Formula & Space group & Case & Method & Remark & Result \\
\hline
Al28H22S8O6 & P-1 & - & ML-r2SCAN+rVV10 & - & mean electron mass 1.26 m_e \\
Si$_{0.14}$Sb$_{0.86}$ glass & - & - & ML-r2SCAN+D3 & a learned potential made the glass & estimated gap without tail states 1.10 eV \\
Ba$_2$Ga$_4$In$_3$Tc & P$\bar{4}$m2, no. 115 & - & ML-r2SCAN meta-GGA & - & energy of formation -0.35 eV/atom \\
Ga$_2$In$_2$IrSr & Pmma, no. 51 & - & ML-r2SCAN meta-GGA & - & estimated band gap 0.00 eV \\
Br$_2$Ca$_2$S & Pnma, no. 62 & - & ML-r2SCAN+rVV10 & - & estimated band gap 3.59 eV \\
KNi2S3 & R-3m & - & ML-r2SCAN and r2SCAN+rVV10 & - & static permittivity 10.9 \\
Si$_{0.34}$S$_{0.66}$ glass & - & - & ML-r2SCAN with HSE06's shift & a learned potential made the glass; this method failed a lab check & estimated Tauc gap 3.49 eV \\
NaNpS$_3$Th & P2/m, no. 10 & (10$\bar{2}$) face & ML-r2SCAN meta-GGA & - & surface energy 0.61 J/m2 \\
ordered Rb$_2$Ba$_{0.25}$Ca$_{0.75}$O$_6$ & Pnma, no. 62 & - & ML-r2SCAN meta-GGA & - & energy of formation -1.31 eV/atom \\
Ga$_2$Ni$_4$Pd$_3$ & P$\bar{3}$m1, no. 164 & (11$\bar{2}$0) face & an ML model of the study of adsorption in HSE06+D4 (starting from r2SCAN's structures) & - & adsorption energy of N by HSE06+D4 -0.28 eV \\
YGa$_6$ on H-terminated diamond(110) & - & - & ML-r2SCAN with HSE06 band edges & this method failed a lab check & electron barrier 4.87 eV \\
NbAs$_2$(20$\bar{1}$)/hexagonal BN(0001) interface & - & - & ML-r2SCAN+rVV10 with HSE06 band edges & this method failed a lab check & electron barrier 3.62 eV \\
crystalline MoZrN$_2$/amorphous HfSiO$_4$, with 7 interfacial O atoms per nm² & - & - & ML-r2SCAN meta-GGA & a learned potential made the glass; this method failed a lab check & effective work function 5.17 eV \\
Pb(001) on Ti-ended CaTiO3(010) (orthorhombic perovskite structure) & - & - & ML-r2SCAN+rVV10 with HSE06 band edges & - & electron barrier 0.40 eV \\
Nb$_2$O$_8$Sr$_3$ & R$\bar{3}$m, no. 166 & - & ML-r2SCAN meta-GGA & - & electronic permittivity by r2SCAN 3.44 \\
PdTa$_3$ & Fm$\bar{3}$m, no. 225 & Ta hopping between interstitial positions, path: the easiest & ML-r2SCAN on a learned potential's paths & - & migration barrier 0.24 eV \\